ML estimates for real and hypothetical materials (not simulated directly):

crystal, symmetry, theory, shear modulus [GPa]
trigonal Li2NiF9, P-3, ML-r2SCAN meta-GGA, 18.8